Estimated by a model fitted to DFT

Q: What does surrogate r²SCAN+rVV10 give for the hexagonal Cd(10-11)/cubic CsH(100) interface (remark: this method failed a lab check: work of separation)?
A: The W_sep is 0.67 J m-2.

Q: What does surrogate r²SCAN+rVV10 give for the trigonal SrMg₂As₂(0001)/hexagonal ZnS(0001)A interface?
A: The W_sep is 0.39 J m-2.

Q: What does surrogate r²SCAN+rVV10 give for the tetragonal Ni₃P(101)/hexagonal V₂AlC(0001) interface?
A: The W_sep is 4.77 J m-2.

Task: estimate the surrogate r²SCAN+rVV10 result for Cmcm TiSi2(021) on Pm-3n Nb3Ge(110).
Answer: W_sep 4.13 J m-2

Task: estimate the surrogate r²SCAN+rVV10 result for the orthorhombic perovskite KNbO₃(010)/tetragonal Cu₂WS₄(001) interface.
Answer: W_sep 0.31 J m-2

Task: estimate the surrogate r²SCAN+rVV10 result for the hexagonal HfB₂(0001)/cubic ZnSe(110) interface (remark: this method failed a lab check: work of separation).
Answer: W_sep 2.64 J m-2

Q: What does surrogate r²SCAN+rVV10 give for the TaN(11-20) [P-62m]/L12 NbRh₃(111) interface?
A: The W_sep is 3.11 J m-2.

Task: estimate the surrogate r²SCAN+rVV10 result for the cubic HoTl(110)/cubic BP(110) interface (remark: this method failed a lab check: work of separation).
Answer: W_sep 2.15 J m-2

Task: estimate the surrogate r²SCAN+rVV10 result for the Ti-ended Ti₂SC(0001)–Zr(0001) interface (remark: this method has passed no lab check, and failed one on pairs that react).
Answer: W_sep 3.77 J m-2

Q: What does surrogate r²SCAN+rVV10 give for the Cu3Au-type NbIr₃(100)/hexagonal V₂AlC(0001) interface?
A: The W_sep is 6.22 J m-2.

Q: What does surrogate r²SCAN+rVV10 give for P63/mmc Ta4AlC3(0001) on P63/mmc Na3Sb(0001) (remark: this method failed a lab check: work of separation)?
A: The W_sep is 1.33 J m-2.

Task: estimate the surrogate r²SCAN+rVV10 result for I41/amd Zr9S2(001) on Cmcm CsCuO(100) (remark: this method failed a lab check: work of separation).
Answer: W_sep 1.35 J m-2

Q: What does surrogate r²SCAN+rVV10 give for the hexagonal YSi₂(10-10)/cubic BeSe(100) interface (remark: this method failed a lab check: work of separation)?
A: The W_sep is 0.54 J m-2.

Task: estimate the surrogate r²SCAN+rVV10 result for the tetragonal Cr₅B₃(112)/trigonal SnS₂(0001) interface (remark: this method failed a lab check: work of separation).
Answer: W_sep 3.64 J m-2

Task: estimate the surrogate r²SCAN+rVV10 result for the rhombohedral KSmS₂(10-14)/cubic Si(100) interface.
Answer: W_sep 0.95 J m-2

Q: What does surrogate r²SCAN+rVV10 give for the Li₂SiO₃(100)–Ca(001) interface (remark: this method failed a lab check: a work of adhesion's change between two substrates)?
A: The W_sep is 0.56 J m-2.

Task: estimate the surrogate r²SCAN+rVV10 result for P-3m1 Ta2C(10-10) on P63/mmc NiSb(0001).
Answer: W_sep 4.67 J m-2

Q: What does surrogate r²SCAN+rVV10 give for the cubic ZrRh₃(110)/monoclinic XeF₄(10-2) interface (remark: this method failed a lab check: work of separation)?
A: The W_sep is 6.74 J m-2.

Task: estimate the surrogate r²SCAN+rVV10 result for the tetragonal CoSn₂(110)/tetragonal Mo₂N(100) interface.
Answer: W_sep 2.4 J m-2

Q: What does surrogate r²SCAN+rVV10 give for the rhombohedral B₆As(01-12)/hexagonal GaN(10-10) interface?
A: The W_sep is 2.94 J m-2.

Task: estimate the surrogate r²SCAN+rVV10 result for P6/mmm CoSn(0001) on P63mc AlN(0001)A (remark: this method failed a lab check: work of separation).
Answer: W_sep 2.76 J m-2

Task: estimate the surrogate r²SCAN+rVV10 result for the cubic RuSi(100)/B1 CdO(100) interface.
Answer: W_sep 2.15 J m-2

Task: estimate the surrogate r²SCAN+rVV10 result for the CsCl-type VTc(110)/orthorhombic Ag₅SbS₄(110) interface (remark: this method failed a lab check: work of separation).
Answer: W_sep 2.64 J m-2

Task: estimate the surrogate r²SCAN+rVV10 result for the cubic YMg(110)/fcc Cu(111) interface.
Answer: W_sep 2.78 J m-2

Q: What does surrogate r²SCAN+rVV10 give for Fm-3m Al(111) on P63/mmc LaSeF(0001) (remark: this method failed a lab check: work of separation)?
A: The W_sep is 0.75 J m-2.

Task: estimate the surrogate r²SCAN+rVV10 result for Pnma Cr3C2(001) on Fd-3m LaMg2(100).
Answer: W_sep 2.75 J m-2

Task: estimate the surrogate r²SCAN+rVV10 result for R-3m Ca2PI(0001) on Ama2 Sr2SnS4(100).
Answer: W_sep 0.17 J m-2

Task: estimate the surrogate r²SCAN+rVV10 result for Im-3m Cs(110) on Pm-3n Mo3Ga(110).
Answer: W_sep 1.1 J m-2

Q: What does surrogate r²SCAN+rVV10 give for the cubic V₃Sb(100)/rhombohedral NaRhO₂(10-14) interface (remark: this method failed a lab check: work of separation)?
A: The W_sep is 2.77 J m-2.

Q: What does surrogate r²SCAN+rVV10 give for the bct In(110)/orthorhombic Fe₃Al₂Si₄(001) interface?
A: The W_sep is 2.34 J m-2.

Task: estimate the surrogate r²SCAN+rVV10 result for P42/mnm Ti2N(210) on I4/mmm Gd2BiO2(103).
Answer: W_sep 2.76 J m-2

Task: estimate the surrogate r²SCAN+rVV10 result for the tetragonal SrWO₄(001)/cubic AlAs(110) interface.
Answer: W_sep 0.75 J m-2